Surrogate-model predictions

ML-predicted r2SCAN+rVV10 predicts that CrB-structured TaB(101) covered by Nb(110) (remark: this method has passed no lab check, and failed one on pairs that react) has a work of separation of 4.57 J/m².
ML-predicted r2SCAN+rVV10 gives MgAl₂O₄(100) covered by VRh₃(100) (remark: this method failed a lab check: work of separation) a work of separation of 2.31 J/m².
ML-predicted r2SCAN+rVV10 gives SiC(100) (F4̄3m) covered by RbBr(100) a work of separation of 0.51 J/m².
ML-predicted r2SCAN+rVV10 predicts that β-NaFeO2-structured LiGaO₂(010) covered by Mo(110) (remark: this method failed a lab check: a work of adhesion's change between two substrates) has a work of separation of 2.14 J/m².
ML-predicted r2SCAN+rVV10 gives Pm-3m TiRe(100) on Pm-3m YAg(111) a work of separation of 3.69 J/m².
ML-predicted r2SCAN+rVV10 gives lithium niobate-structured LiTaO₃(101̄0) covered by Sc(0001) (remark: this method failed a lab check: a work of adhesion's change between two substrates) a work of separation of 2.29 J/m².
ML-predicted r2SCAN+rVV10 predicts that NaN₃(011̄2) covered by Cr₂AlC(0001) (remark: this method failed a lab check: work of separation) has a work of separation of 0.47 J/m².
ML-predicted r2SCAN+rVV10 predicts that RuO₂(101) covered by ZrW₂(110) has a work of separation of 5.13 J/m².
ML-predicted r2SCAN+rVV10 predicts that Zr₅Te₄(110) covered by TiO(001) has a work of separation of 1.5 J/m².
ML-predicted r2SCAN+rVV10 predicts that Sr₂NBr(101̄4) covered by CoPt(100) (remark: this method failed a lab check: work of separation) has a work of separation of 1.55 J/m².
ML-predicted r2SCAN+rVV10 gives Pb(111) covered by β-Co(100) a work of separation of 2.56 J/m².
ML-predicted r2SCAN+rVV10 predicts that P63/mmc Ta3AlC2(0001) on C2/m NbTe2(20-1) has a work of separation of 1.94 J/m².
ML-predicted r2SCAN+rVV10 gives P63/mmc Mg(10-11) on Fm-3m Ni(110) a work of separation of 3.18 J/m².
ML-predicted r2SCAN+rVV10 gives Fm-3m Ir2P(110) on Pmmm KAuO2(001) (remark: this method failed a lab check: work of separation) a work of separation of 0.42 J/m².
ML-predicted r2SCAN+rVV10 gives Sc₃InN(110) covered by LiPb(112̄0) a work of separation of 1.54 J/m².
ML-predicted r2SCAN+rVV10 gives B-type pentoxide-structured Nb₂O₅(100) covered by Pt(001) (remark: this method failed a lab check: a work of adhesion's change between two substrates) a work of separation of 1.24 J/m².
ML-predicted r2SCAN+rVV10 gives Pm-3m HoTl(111) on P63/mmc V2AlC(0001) a work of separation of 3.06 J/m².
ML-predicted r2SCAN+rVV10 gives C2/m Nb2Se(001) on R-3m LiPb(11-20) a work of separation of 0.84 J/m².
ML-predicted r2SCAN+rVV10 predicts that YFeO₃(110) covered by NdMg₂(111) (remark: this method failed a lab check: work of separation) has a work of separation of 2.93 J/m².
ML-predicted r2SCAN+rVV10 gives WSe₂(0001) covered by AgI(110) a work of separation of 0.23 J/m².
ML-predicted r2SCAN+rVV10 predicts that P63/mmc WB2(10-12) on Cmcm SrSn(010) has a work of separation of 1.59 J/m².
ML-predicted r2SCAN+rVV10 predicts that Pnma TiSi(001) on I4/mcm CuAl2(110) has a work of separation of 2.35 J/m².
ML-predicted r2SCAN+rVV10 predicts that Bi₂In₄S₉(001) covered by KBr(110) has a work of separation of 0.37 J/m².
ML-predicted r2SCAN+rVV10 gives Fm-3m Rh(100) on Pnma MoO3(100) (remark: this method failed a lab check: work of separation) a work of separation of 1.3 J/m².
ML-predicted r2SCAN+rVV10 gives ZnF₂(100) covered by CaAg(010) (remark: this method failed a lab check: work of separation) a work of separation of 1.55 J/m².
ML-predicted r2SCAN+rVV10 gives Pm-3m Sc3InN(110) on Fm-3m Au(111) a work of separation of 2.9 J/m².
ML-predicted r2SCAN+rVV10 gives BaHI(001) covered by In(110) (remark: this method failed a lab check: work of separation) a work of separation of 0.26 J/m².
ML-predicted r2SCAN+rVV10 gives ZrRu(111) covered by MgAg(100) a work of separation of 3 J/m².
ML-predicted r2SCAN+rVV10 predicts that YNiSb(110) covered by CuAu₃(110) (remark: this method failed a lab check: work of separation) has a work of separation of 2.34 J/m².
ML-predicted r2SCAN+rVV10 gives ZrMo₂(111) covered by PtCoO₂(0001) a work of separation of 7.07 J/m².
ML-predicted r2SCAN+rVV10 gives P6/mmm YCo5(10-10) on Pnma PbBr2(001) (remark: this method failed a lab check: work of separation) a work of separation of 1.18 J/m².
ML-predicted r2SCAN+rVV10 gives CaMg₂As₂(0001) covered by ScAl₃(111) (remark: this method failed a lab check: work of separation) a work of separation of 0.96 J/m².